Rough figures, taken from calculations and perturbed at random.

At the approximate HSE06 level, the complex binding energy (positive if bound) for neutral pair from neutral constituents for the (Va_O + Hᵢ) complex in wurtzite BeO is 2.8 eV.
Density functional theory with approximate r²SCAN+rVV10 with HSE06 band edges puts the valence band offset (CdBr₂ relative to LaOCl) for the 2D heterostructure LaOCl/CdBr₂ (remark: this method failed a lab check: barrier for holes) at about 0.15 eV.
Next is the (B_Al + C_N) complex in w-AlN (remark: B_Al–C_N(+3) has rearranged away from the named sites), where approximate PBE0 puts the charge-state transition level (3+/2+) referenced to the VBM at 1.25 eV.
In the case of the (La_Hf + Liᵢ) complex in monoclinic HfO₂ (P2₁/c), the charge-state transition level (+/0) referenced to the VBM from approximate PBE0 is about 0.80 eV.
For a system consisting of the Mo Σ9(221) grain boundary with a vacancy at the loose site, the approximate r²SCAN (Ansatz, on a learned potential's structure, mesh ang: 45) GB segregation energy E_seg per defect is -0.04 eV.
Here the complex binding energy (positive if bound) for neutral pair from neutral constituents for S on O's site next to a vacancy of O in monoclinic HfO2 (P21/c) (remark: a level of S_O–v_O may be missing) is given by approximate HSE06 as 0.4 eV.
Method: approximate r²SCAN; property: E(solute at interface) − E(solute in bulk AlAs); structure: substitutional Si on the Al or Ga site at the AlAs/GaAs(001) heterointerface (1.56×10¹⁴ cm⁻²); value: about -0.03 eV.
Within approximate HSE06, the complex binding energy (positive if bound) for neutral pair from neutral constituents for B on C's site next to a vacancy of C in 3C-SiC (F-43m) comes to about 2.3 eV.
The approximate HSE06 + spin-orbit coupling functional places the change in electron barrier height (ΔΦ_B,n) for Al substituting for Ge in plane 3 (site 3, 2 Ge and 2 Si neighbors) at the a-Ti₀.₅₀(Si,Ge)0.50/Si₀.₅Ge₀.₅ interface, sample 10 at about 0.26 eV.
The approximate r²SCAN energy barrier for three-dimensional migration for diffusion of B-site Hf via B vacancies in zinc-blende BN (2- charge state) is 5.44 eV.
Q: What is the approximate LDA (VASP, on a learned potential's structure, grain ang: 13, mesh ang: 16, relaxed ang: 9) GB segregation energy E_seg per defect for a Σ13(320) grain boundary in Mo with vacancies at both the loose site and the tight site? A: about -1.6 eV.
The charge-state transition level (0/2−) under the CBM for Ge on Zr's site in monoclinic ZrO2 (P21/c), according to approximate HSE06, is about 1.8 eV.
Going by approximate r²SCAN, the upper limit of the migration energy for three-dimensional diffusion for He interstitial migration in wurtzite ZnO (neutral charge state) should be about 1.12 eV.
